Learned estimates of DFT results for materials that may not exist (not calculations):

| crystal | symmetry | functional | bulk modulus of elasticity [GPa] |
|---|---|---|---|
| Mn5Al | C2/m | ML-r²SCAN | 80 |
| Sc3Co2Se | P4/mmm | ML-r²SCAN | 90 |